Pd(111) on top of ZnO(112̄0) | ML-r2SCAN+rVV10 with HSE06 band edges | Schottky barrier to the conduction band: 0.6 eV
Tl(0001) on top of SnO₂(100) | ML-r2SCAN+rVV10 with HSE06 band edges | Schottky barrier to the conduction band: -0.7 eV
In(101) on top of YAlO₃(100) | ML-r2SCAN+rVV10 with HSE06 band edges | Schottky barrier to the conduction band: 2.9 eV
Al3Sc(111) on CeO2(111) (fluorite structure) | ML-r2SCAN+rVV10 with HSE06 band edges | Schottky barrier to the conduction band: 0.7 eV
Mo(110) on top of 4H-structured SiC(101̄0) | ML-r2SCAN+rVV10 with HSE06 band edges | Schottky barrier to the conduction band: 1.6 eV
Sn(100) on YF3(001) (β-YF3 structure) | ML-r2SCAN+rVV10 with HSE06 band edges | Schottky barrier to the conduction band: 4.4 eV
Pb(111) on WO3(−101) (monoclinic tungsten trioxide structure) | ML-r2SCAN+rVV10 with HSE06 band edges | Schottky barrier to the conduction band: 0.1 eV
RuAl(110) on top of B₂O₃(011̄1) | ML-r2SCAN+rVV10 with HSE06 band edges | Schottky barrier to the conduction band: 3.3 eV
CuZn(110) on top of PbWO₄(101) | ML-r2SCAN+rVV10 with HSE06 band edges | Schottky barrier to the conduction band: 2.0 eV
Ir(001) on top of LaGaO₃(010) | ML-r2SCAN+rVV10 with HSE06 band edges | Schottky barrier to the conduction band: 2.9 eV
Ga(010) on top of MgWO₄(1̄11) | ML-r2SCAN+rVV10 with HSE06 band edges | Schottky barrier to the conduction band: 0.7 eV
Re(0001) on SnO(001) (litharge structure) | ML-r2SCAN+rVV10 with HSE06 band edges | Schottky barrier to the conduction band: -0.2 eV
Os(0001) on top of GaN(101̄0) | ML-r2SCAN+rVV10 with HSE06 band edges | Schottky barrier to the conduction band: 1.5 eV
Os(0001) on top of rutile-structured TiO₂(110) | ML-r2SCAN+rVV10 with HSE06 band edges | Schottky barrier to the conduction band: 0.5 eV
Ir(001) on top of GaPO₄(011̄2) | ML-r2SCAN+rVV10 with HSE06 band edges | Schottky barrier to the conduction band: 2.8 eV
Ag(001) on top of Si-terminated La₂SiO₅(010) | ML-r2SCAN+rVV10 with HSE06 band edges | Schottky barrier to the conduction band: 2.3 eV
Bi(0001) on AlN(11−20) (wurtzite structure) | ML-r2SCAN+rVV10 with HSE06 band edges | Schottky barrier to the conduction band: 3.3 eV
NiAl(110) on top of Ta₂O₅(111) | ML-r2SCAN+rVV10 with HSE06 band edges | Schottky barrier to the conduction band: 0.9 eV
Pb(001) on top of CaF₂(110) | ML-r2SCAN+rVV10 with HSE06 band edges | Schottky barrier to the conduction band: 4.5 eV
Zn(0001) on ZnGa2O4(001) (spinel structure) | ML-r2SCAN+rVV10 with HSE06 band edges | Schottky barrier to the conduction band: 0.8 eV
Ce(001) on TiO2(101) (rutile structure) | ML-r2SCAN+rVV10 with HSE06 band edges | Schottky barrier to the conduction band: 0.3 eV
In(101) on NaCl(110) (rock salt structure) | ML-r2SCAN+rVV10 with HSE06 band edges | Schottky barrier to the conduction band: 2.5 eV
Bi(0001) on top of YAlO₃(010) | ML-r2SCAN+rVV10 with HSE06 band edges | Schottky barrier to the conduction band: 3.7 eV
Ir(001) on top of ZnTiO₃(0001) | ML-r2SCAN+rVV10 with HSE06 band edges | Schottky barrier to the conduction band: 2.3 eV